Estimates for ideal, clean interfaces

crystal, functional, remark, result
Ccce AuSn4 (010) covered by Pm-3m MgAg (100), ML-predicted r2SCAN+rVV10, -, work of separation (WoS) 1.46 J m⁻²
Fm-3m RbBr(100) on P63/mmc InGaO3(10-12), ML-predicted r2SCAN+rVV10, -, work of separation (WoS) 0.42 J m⁻²
CuAu(101) on HfSi(210) (FeB structure), ML-predicted r2SCAN+rVV10, "this method has passed no lab check, and failed one on pairs that react", interfacial cleavage energy 2.87 J m⁻²
Pnma BaCO3 (100) covered by I4/mmm Pt2Si (101), ML-predicted r2SCAN+rVV10, this method failed a lab check: work of separation, work of separation (WoS) 0.61 J m⁻²
Pm-3m NbIr3 (100) covered by Pm-3m YZn (110), ML-predicted r2SCAN+rVV10, -, work of separation (WoS) 4.58 J m⁻²
P4mm PbTiO3 (210) covered by I-42d CdSiAs2 (101), ML-predicted r2SCAN+rVV10, -, work of separation (WoS) 0.53 J m⁻²
P21/c La2SiO5(010) on C2/m ZnV2O6(10-1), ML-predicted r2SCAN+rVV10, -, work of separation (WoS) 0.9 J m⁻²
I4/mmm VNi3 (001) covered by R3m NiS (02-21), ML-predicted r2SCAN+rVV10, -, work of separation (WoS) 3.4 J m⁻²
Fm-3m LaH2 (111) covered by Im-3m Nb (110), ML-predicted r2SCAN+rVV10, -, work of separation (WoS) 2.05 J m⁻²
Fm-3m ThO2 (111) covered by I41/amd LuPO4 (100), ML-predicted r2SCAN+rVV10, -, work of separation (WoS) 0.96 J m⁻²
Zn (0001) coating on polar orthorhombic hafnia-type HfO2 (100), ML-predicted r2SCAN+rVV10, this method failed a lab check: a work of adhesion's change between two substrates, interfacial cleavage energy 0.56 J m⁻²
Pnnm RuSb2(010) on Fm-3m PbTe(110), ML-predicted r2SCAN+rVV10, -, work of separation (WoS) 0.73 J m⁻²
P-421c Pd4Se(100) on P6/mmm ZrB2(11-20), ML-predicted r2SCAN+rVV10, -, work of separation (WoS) 4.39 J m⁻²
P63/mmc Ru(0001) on Fddd Sc2Te3(001), ML-predicted r2SCAN+rVV10, this method failed a lab check: work of separation, work of separation (WoS) 1.84 J m⁻²
I4/m Ga2Te5 (121) covered by Pm-3m ThRh3 (100), ML-predicted r2SCAN+rVV10, this method failed a lab check: work of separation, work of separation (WoS) 3.09 J m⁻²
P63/mmc Pt2B (10-10) covered by P6/mmm FeSn (0001), ML-predicted r2SCAN+rVV10, -, work of separation (WoS) 3.12 J m⁻²